Crystal & Symmetry & Functional & Density ρ [g cm⁻³] \\
\hline
monoclinic IrRuBaSi$_{2}$ & C2/c & ML-r2SCAN meta-GGA & 7.89 \\